Values estimated by a neural network for possibly hypothetical materials.

At the ML-r2SCAN+rVV10 level, non-crystalline Se0.68Nb0.21Ge0.11 (remark: a learned potential made the glass) shows a density of 4.54 g/cm³.
At the ML-DFT-r2SCAN level, a-Co0.63Y0.21Fe0.16 (remark: a learned potential made the glass) shows a density of 7.14 g/cm³.
At the ML-r2SCAN+rVV10 level, non-crystalline Ga0.45In0.27Hf0.16Sn0.12O1.64 (remark: a learned potential made the glass) shows a density of 6.65 g/cm³.
According to ML-r2SCAN+rVV10, non-crystalline Hf0.58Si0.19Ta0.13La0.1O2.02 (remark: a learned potential made the glass) has a density of 7.54 g/cm³.
According to ML-r2SCAN+rVV10, non-crystalline scandium boron oxynitride (Sc0.7B0.3O0.435N0.71) (remark: a learned potential made the glass) has a density of 3.45 g/cm³.
At the ML-r2SCAN+rVV10 level, amorphous Sb24Ge26Hf19Te31 (remark: a learned potential made the glass) shows a density of 6.97 g/cm³.
According to ML-r2SCAN+rVV10, amorphous Sn46Al37Zn17 oxide (remark: a learned potential made the glass) has a density of 5.42 g/cm³.
At the ML-DFT-r2SCAN level, amorphous W55Cu19Zr26 (remark: a learned potential made the glass) shows a density of 13.30 g/cm³.
According to ML-DFT-r2SCAN, a-Fe0.44Mn0.31Ta0.18Mo0.07 (remark: a learned potential made the glass) has a density of 9.79 g/cm³.
According to ML-r2SCAN+rVV10, non-crystalline Mg0.39Si0.38P0.23O1.72 (remark: a learned potential made the glass) has a density of 2.63 g/cm³.
According to ML-r2SCAN+rVV10, non-crystalline lutetium lanthanum oxynitride (Lu0.5La0.5O1.091N0.273) (remark: a learned potential made the glass) has a density of 7.59 g/cm³.
According to ML-r2SCAN+rVV10, non-crystalline Si0.55In0.37W0.08O1.9 (remark: a learned potential made the glass) has a density of 4.26 g/cm³.
At the ML-DFT-r2SCAN level, non-crystalline Zr0.52Ge0.43Sr0.05 (remark: a learned potential made the glass) shows a density of 6.22 g/cm³.
According to ML-r2SCAN+rVV10, non-crystalline Bi0.54Ca0.4P0.06O1.36 (remark: a learned potential made the glass) has a density of 6.28 g/cm³.
At the ML-r2SCAN+rVV10 level, non-crystalline Se0.73Ga0.24Ge0.03 (remark: a learned potential made the glass) shows a density of 4.50 g/cm³.
According to ML-r2SCAN+rVV10, non-crystalline Hf0.63Y0.21B0.16O1.81 (remark: a learned potential made the glass) has a density of 7.73 g/cm³.
According to ML-r2SCAN+rVV10, amorphous Zn57Si22W21 oxide (remark: a learned potential made the glass) has a density of 5.13 g/cm³.
According to ML-DFT-r2SCAN, a-Co0.73Ba0.16B0.11 (remark: a learned potential made the glass) has a density of 6.81 g/cm³.
At the ML-r2SCAN+rVV10 level, non-crystalline InZnSnOx (In:Zn:Sn = 45:28:27) (remark: a learned potential made the glass) shows a density of 6.55 g/cm³.
At the ML-r2SCAN+rVV10 level, non-crystalline Ga0.79Sn0.12Zn0.09Ox (remark: a learned potential made the glass) shows a density of 5.51 g/cm³.
According to ML-r2SCAN+rVV10, non-crystalline W0.54Sr0.32Ti0.14O2.22 (remark: a learned potential made the glass) has a density of 5.44 g/cm³.
At the ML-r2SCAN+rVV10 level, ZnO-In2O3-ZrO2-HfO2 glass (22.1 mol% ZrO2, 16.3 mol% In2O3 and 14 mol% HfO2, balance ZnO) (remark: a learned potential made the glass) shows a density of 6.53 g/cm³.
According to ML-r2SCAN+rVV10, amorphous Fe41Si32Y17Ti10 oxide (remark: a learned potential made the glass) has a density of 4.00 g/cm³.
At the ML-DFT-r2SCAN level, non-crystalline Ni0.59Si0.41 (remark: a learned potential made the glass) shows a density of 6.77 g/cm³.